Neural-network predictions (not simulated directly):

[ML-r²SCAN] Ag5Ni12GaMg5 (space group P3m1): elastic stiffness constant C11 = 219 GPa
[ML-r²SCAN] Cu4Au (space group I4/m): elastic stiffness constant C11 = 212 GPa
[ML-r²SCAN] In2Ti4Hf2N (space group I4/mmm): elastic stiffness constant C11 = 200 GPa
[ML-r²SCAN] Zr2NbP (space group Cmcm): elastic stiffness constant C11 = 241 GPa
[ML-r2SCAN+rVV10] In8Cl18O12Pa (space group P-1): elastic stiffness constant C11 = 56 GPa
[ML-r²SCAN] LaGeSi (space group Cmcm): elastic stiffness constant C11 = 112 GPa
[ML-r²SCAN] Pt2MgBa2Ge3 (space group Cm): elastic stiffness constant C11 = 96 GPa
[ML-r2SCAN+rVV10] La4C2H5 (space group Immm): elastic stiffness constant C11 = 110 GPa
[ML-r2SCAN+U] CoFeCr2O6 (space group R3): elastic stiffness constant C11 = 374 GPa
[ML-r²SCAN] Fe2Nb6Ti (space group C2/m): elastic stiffness constant C11 = 229 GPa
[ML-r²SCAN] AlGa2InS6 (space group C2/c): elastic stiffness constant C11 = 108 GPa
[ML-r2SCAN+rVV10] Ag6V3Ba9Te2Se9S3 (space group P4/nmm): elastic stiffness constant C11 = 83 GPa